Estimated by a model fitted to DFT

{"compound": "B4 ZnO", "system": "N interstitial directly beside interstitial K", "method": "ML-predicted HSE06", "remark": "shallow levels aren't counted", "transition level for +1/0 relative to the VBM [eV]": 1.14}
{"compound": "wurtzite AlN", "space_group": "P63mc", "system": "P atom occupying a N site beside Li on the Al site", "method": "ML-estimated HSE06", "remark": "shallow levels aren't counted", "-1/-2 ionization level above the VBM [eV]": 2.86}
{"compound": "4H-SiC", "system": "Al on C's site next to Al on C's site", "method": "surrogate HSE06", "remark": "shallow levels aren't counted", "energy of the +2/+1 transition above the valence band top [eV]": 0.66}
{"compound": "alpha-Al2O3", "space_group": "R-3c", "system": "nearest-neighbour configuration of Cl substituting for O and a single Si atom replacing O", "method": "ML-estimated HSE06", "remark": "shallow levels aren't counted", "+1/0 charge-state transition energy above the VBM [eV]": 3.95}
{"compound": "silicon", "system": "interstitial Cu paired with a Cu atom at an interstitial site", "method": "surrogate HSE06", "remark": "shallow levels aren't counted", "+1/0 level relative to the VBM [eV]": 0.67}
{"compound": "β-Si3N4", "space_group": "P63/m", "system": "Li on Si's site next to interstitial Be", "method": "ML-HSE06", "remark": "shallow levels aren't counted", "ε(0/-1) referenced to the valence band edge [eV]": 1.82}
{"compound": "hexagonal La2O3", "system": "complex of Sn on the La site and interstitial C", "method": "estimated HSE06", "remark": "shallow levels aren't counted", "+1/-1 thermodynamic level (from VBM) [eV]": 3.45}
{"compound": "wurtzite GaN", "system": "interstitial Co in the first coordination shell of the Mg_Ga substitutional defect", "method": "ML-estimated HSE06", "remark": "shallow levels aren't counted", "E(+2/+1) − E_VBM [eV]": 0.43}
{"compound": "bixbyite In2O3", "system": "I occupying one O site and an extra F atom between lattice sites side by side", "method": "ML-predicted HSE06", "remark": "shallow levels aren't counted", "+3/+2 ionization level above the VBM [eV]": 0.22}
{"compound": "polar orthorhombic HfO2", "space_group": "Pca21", "system": "O monovacancy immediately neighbouring Hf on the O sublattice", "method": "ML-HSE06", "remark": "shallow levels aren't counted", "0/-1 level, VBM-referenced [eV]": 4.8}
{"compound": "quartz (SiO2)", "space_group": "P3221", "system": "Hf-on-Si substitution with the Nb_Si substitutional defect as its nearest neighbour", "method": "ML-predicted HSE06", "remark": "shallow levels aren't counted", "energy of the 0/-1 transition above the valence band top [eV]": 5.7}
{"compound": "CaF2", "space_group": "Fm-3m", "system": "W on Ca's site next to a vacancy of Ca", "method": "estimated HSE06", "remark": "shallow levels aren't counted", "transition level above valence band (-1/-2) [eV]": 7.45}